Estimated by a model fitted to DFT

[ML-HSE06] wurtzite aluminium nitride, Ta–As defect pair (Ta_{Al}–As_{N}): Eb (neutral pair from neutral constituents, positive if bound) = 0.77 eV
[ML-predicted HSE06] monoclinic hafnium(IV) oxide (No. 14), Ni–vacancy defect pair (Ni_{i}–V_{Hf}): Eb ((V_{Hf}-Ni_{i})²⁻ formed from V_{Hf}⁴⁻ + Ni_{i}²⁺, positive if bound) = 4.59 eV
[ML-HSE06] diamond-cubic carbon, interstitial Pd diffusion, +1 charge state: migration barrier = 2.15 eV
[surrogate HSE06] bixbyite scandium sesquioxide, interstitial Co diffusion, neutral: migration barrier = 0.74 eV
[ML-estimated HSE06] Cu2O (red copper oxide) (No. 224), Ge–Al defect pair (Ge_{Cu}–Al_{Cu}): Eb (neutral pair from neutral constituents, positive if bound) = 0.26 eV
[ML-estimated HSE06] 2H-tungsten(IV) selenide (No. 194), H–C defect pair (H_{i}–C_{W}) (remark: shallow levels aren't counted): transition level ε(0/-) measured from the VBM = 0.18 eV
[ML-predicted HSE06] diamond cubic Si (Fd-3m), interstitial Co next to interstitial O: Eb ((Co_{i}-O_{i})⁰ formed from Co_{i}⁰ + O_{i}⁰, positive if bound) = 0.39 eV
[ML-predicted HSE06] α-quartz silicon(IV) oxide, Cr–Y defect pair (Cr_{i}–Y_{Si}) (remark: shallow levels aren't counted): transition level ε(2+/+) measured from the VBM = 0.14 eV
[ML-estimated HSE06] zinc-blende indium monophosphide (No. 216), Cr–Mg defect pair (Cr_{i}–Mg_{In}): Eb ((Mg_{In}-Cr_{i})⁰ formed from Mg_{In}⁻ + Cr_{i}⁺, positive if bound) = 0.57 eV
[ML-HSE06] β-gallium sesquioxide, Mo–F defect pair (Mo_{Ga}–F_{O}): Eb (EF at the CBM, positive if bound) = 0.07 eV
[surrogate HSE06] HfZrO4 (hafnium zirconate) (No. 7), Zn–Sc defect pair (Zn_{Hf}–Sc_{Hf}), ordered alloy phase: Eb ((Sc_{Hf}-Zn_{Hf})⁺ formed from Sc_{Hf}⁰ + Zn_{Hf}⁺, positive if bound) = 0.82 eV
[ML-estimated HSE06] 4H-carborundum, H–Mg defect pair (H_{i}–Mg_{C}) (remark: shallow levels aren't counted): transition level ε(2+/+) measured from the VBM = 0.39 eV
[ML-predicted HSE06] CuAu-I ordered As2GaIn, Se–C defect pair (Se_{As}–C_{Ga}), ordered alloy phase: Eb (neutral pair from neutral constituents, positive if bound) = -0.03 eV
[ML-HSE06] beta-trisilicon tetranitride, Zr–Te defect pair (Zr_{Si}–Te_{N}): Eb ((Te_{N}-Zr_{Si})²⁺ formed from Te_{N}²⁺ + Zr_{Si}⁰, positive if bound) = 0.85 eV
[ML-HSE06] corundum (aluminum(III) oxide), Y–B defect pair (Y_{Al}–B_{Al}) (remark: shallow levels aren't counted): transition level ε(+/0) measured from the VBM = 1.08 eV
[ML-predicted HSE06] zinc-blende ZnS (No. 216), Mn–Si defect pair (Mn_{i}–Si_{S}) (remark: shallow levels aren't counted): transition level ε(+/0) measured down from the CBM = 1.82 eV
[ML-estimated HSE06] tetragonal zirconium(IV) oxide, interstitial Ge diffusion, +4 charge state: migration barrier = 2.3 eV
[ML-estimated HSE06] c-boron nitride, Ti–Mn defect pair (Ti_{B}–Mn_{B}): Eb ((Mn_{B}-Ti_{B})⁰ formed from Mn_{B}⁻ + Ti_{B}⁺, positive if bound) = 1.46 eV
[ML-predicted HSE06] rutile TiO2 (P42/mnm), K on Ti's site next to interstitial Mn (remark: shallow levels aren't counted): transition level ε(3+/+) measured down from the CBM = 2.49 eV
[ML-estimated HSE06] cubic BAs (F-43m), As on B's site next to Zr on B's site: Eb (EF at midgap, positive if bound) = -0.16 eV
[ML-r2SCAN] ZnO (P63mc), Ni migration by the vacancy mechanism, wurtzite, on Zn's site, paired with a vacancy of Zn, charge -1: migration barrier = 1.05 eV
[surrogate HSE06] α-quartz germanium(IV) oxide, Si–Ag defect pair (Si_{Ge}–Ag_{Ge}): Eb ((Ag_{Ge}-Si_{Ge})⁰ formed from Ag_{Ge}⁰ + Si_{Ge}⁰, positive if bound) = 0.49 eV
[ML-predicted HSE06] HfSiO4 (hafnium(IV) silicate) (No. 141), Ti–Cd defect pair (Ti_{Hf}–Cd_{Si}) (remark: shallow levels aren't counted): transition level ε(+/0) measured from the VBM = 0.51 eV
[surrogate HSE06] InGaZnO4 (indium gallium zinc oxide) (No. 10), vacancy–Nb defect pair (V_{Ga}–Nb_{In}), ordered alloy phase: Eb ((Nb_{In}-V_{Ga})⁻ formed from Nb_{In}²⁺ + V_{Ga}³⁻, positive if bound) = 2.17 eV
[surrogate r2SCAN] ZnTe (F-43m), Mn migration by the interstitial mechanism, zinc-blende, charge +1: migration barrier = 0.45 eV
[ML-estimated HSE06] diamond-cubic germanium, Pt–Ga defect pair (Pt_{Ge}–Ga_{Ge}): Eb (neutral pair from neutral constituents, positive if bound) = 0.58 eV
[ML-estimated HSE06] periclase (magnesium monoxide), Co–Na defect pair (Co_{i}–Na_{Mg}): Eb (neutral pair from neutral constituents, positive if bound) = 5.81 eV